ML-r²SCAN+U and HSE06 predicts that tetragonal CaMgMnO4 [I41, tetragonal] has a static relative permittivity of 12.2.
ML-r²SCAN+U+rVV10 gives the (10-1) surface plane of monoclinic lithium nickelate (LiNiO2) [C2/m, monoclinic] an ionization energy of 5.33 eV.
ML-r²SCAN+rVV10 predicts that amorphous Hf40Al29Y17Si14 oxynitride with 66% N (remark: a learned potential made the glass) has an E_form of -2.18 eV per atom.
ML-RPBE predicts that the (100) surface plane of monoclinic YTa5C4 [C2/m, monoclinic] has an E_ads(H) from RPBE of -1.08 eV.
ML-r²SCAN predicts that monoclinic ZrGe2O6 [C2/c, monoclinic] has a bulk modulus K of 82 GPa.
an ML model of the study of adsorption in HSE06 (starting from r²SCAN's structures) predicts that the (20-1) surface of Ru3Si [P21/m] has an OH adsorption energy (HSE06) of -0.23 eV.
ML-r²SCAN+rVV10 predicts that P63/mmc NiAs(10-10) on I4/mmm Ca4Sb2O(001) (remark: this method failed a lab check) has an ideal work of separation of 0.76 J/m^2.
ML-HSE06 gives monoclinic yttrium niobate (YNbO4) [P2/c, monoclinic] an electronic dielectric constant of 4.34.
ML-r²SCAN+rVV10 with HSE06 band edges gives Al(001) on an α-cristobalite-type SiO2(111) substrate an n-type Schottky barrier height of 4.20 eV.
ML-r²SCAN predicts that a neutral Te vacancy in K2Li12Te7 [P-3] (Te-rich) has a defect formation enthalpy ΔH_f of 4.26 eV.
ML-r²SCAN gives the Pd/AlAs(110) interface an interface energy of -1.74 J/m^2.
ML-r²SCAN+rVV10 predicts that monolayer SnSe on Ni(100) has an unrelaxed work of separation W_sep of 2.90 J/m^2.
ML-r²SCAN gives Ag2CdSnS4 [I-42m] a bulk modulus K of 58 GPa.
ML-r²SCAN predicts that the (100) surface plane of tetragonal Ta2ScMn [P42/nbc, tetragonal] has a WF of 3.41 eV.
ML-r²SCAN predicts that glassy 71SiO2-16ZrO2-13SrO (mol%) (remark: a learned potential made the glass) has a static k value of 6.87.
ML-r²SCAN predicts that monoclinic Sr2LuTaO6 [C2/m, monoclinic] has an effective mass of electrons of 0.77 mₑ.
ML-r²SCAN with HSE06's shift predicts that glassy 53.1HfO2-33.9ZrO2-9Sc2O3-4La2O3 (mol%) (remark: a learned potential made the glass; this method failed a lab check) has an estimated E_Tauc of 5.29 eV.
ML-r²SCAN+rVV10 predicts that TaC(100)/BiOCl monolayer has an unrelaxed work of separation W_sep of 0.48 J/m^2.
ML-r²SCAN gives Hf4Zr3TiNb4 [R3m] a plasma frequency of 3.38 eV.
ML-r²SCAN gives the (11-20) surface plane of rhombohedral Tl6WO12 [R-3, rhombohedral] (from the bulk band edges) an ionization energy of 6.11 eV.
an ML model of a dielectric-dependent hybrid+SOC gives β-Al0.25Ga1.75O3/β-Sc2S3 on β-Ga2O3(−201) (remark: this method failed a lab check) a valence band lineup (β-Al0.25Ga1.75O3 measured from β-Sc2S3) of -0.33 eV.
ML-r²SCAN predicts that trigonal Hf5Zr5Fe4Ir3Pt [P-3m1, trigonal] has an estimated E_g of 0.00 eV.
ML-HSE06 predicts that Ca2CoSi2O7 [P-421m] has an electronic dielectric constant of 2.82.
ML-HSE06 predicts that glassy Si0.84Sc0.16O1.672N0.165 (remark: a learned potential made the glass) has an estimated band gap E_g including band-tail states of 4.93 eV.